Neither calculated nor measured, every value below is a machine-learned model's estimate of what the named method would find. Some random noise has been added.

The surrogate HSE06 number for the Eb (positive means attraction) for neutral defects of B on Ge's site next to interstitial Cr in zinc-blende SiGe (F-43m, an ordered alloy) is about 1.8 eV.
We consider interstitial Au complexed with interstitial Ti in rutile germanium dioxide, for which the surrogate HSE06 binding energy (positive if they attract) (between neutral defects) is 1.7 eV.
For reference, the surrogate HSE06 association energy (neutral defects, > 0 is attractive) for a sulfur monovacancy paired with silver in an interstitial position in 2H-MoS₂ (P6₃/mmc) is 2.52 eV.
The surrogate r2SCAN data give the solute segregation energy (energy with the dopant at its preferred interface site less that with it in the semiconductor) for one silver atom in an interstitial position where Ta5Si3 meets Si(111) (remark: an idealized interface) as -1.9 eV.
As for the Al$_\text{i}$–S$_\text{i}$ pair in tetragonal GeO$_{2}$, the E$_{b}$ (neutral pair from neutral constituents, isolated defects minus complex) with surrogate HSE06 comes out at about 1.5 eV.
Surrogate r2SCAN+rVV10 predicts the relaxed work of separation for the interface between Pd(111) and Mo2C(101) containing hydrogen impurities at 1.3e15 cm⁻² (remark: this method has passed no lab check, and failed one on pairs that react) to be about 2.7 J m-2.
The predicted interfacial work of separation (both surfaces relaxed, impurity retained by the one that binds it more strongly) for a layer of Ag(001) on a substrate of Ti-terminated Ti5Si3(0001) with 1.0e15 sulfur atoms per square centimetre sandwiched between them (remark: this method has passed no lab check, and failed one on pairs that react), using surrogate r2SCAN+rVV10, is about 1.0 J m-2.
Applied to a layer of Co(0001) on a substrate of ThO2(111) with 2.1e14 atoms/cm² of chlorine sandwiched between them (remark: not checked against measurements), surrogate r2SCAN gives the relaxed film-substrate work of separation as 0.2 J m-2.
According to surrogate HSE06, the binding energy (positive if they attract) (between neutral defects) for Y on Si's site next to interstitial Ta in diamond cubic Si (Fd-3m) equals 2.4 eV.
[surrogate r2SCAN+rVV10] The relaxed work of separation (impurity left on the energetically preferred surface) for the Re(0001)-on-MgWO4(-111) interface carrying sulfur impurities at 4.5e14 cm⁻² (remark: this method failed a lab check: a work of adhesion's change between two substrates) is about 0.3 J m-2.
The surrogate r2SCAN prediction for the relaxed separation energy per unit area of Cu(111) in contact with LaGaO3(100) across an interface containing 13.3 atoms of sulfur per square nanometre (remark: not checked against measurements) is about 0.2 J m-2.
Evaluating the best-site segregation energy for one hafnium atom in an interstitial position at the interface between GdSi2 and Ge(001) (remark: an idealized interface) with surrogate r2SCAN gives -2.94 eV.
In surrogate HSE06, the trap binding energy (last interstitial only, all species neutral, positive if trapped) associated with an extra chromium atom between lattice sites bound to a vacancy decorated with two Ge on adjacent substitutional sites in diamond cubic silicon (Fd-3m, #227) is 3.04 eV.
